Estimates for ideal, clean interfaces

Formula & Method & Work of separation [J/m²] \\
\hline
TaN(10$\bar{1}$0) [P$\bar{6}$2m] on an YbHg(110) [Pm$\bar{3}$m] substrate & ML-estimated r2SCAN+rVV10 & 3.5 \\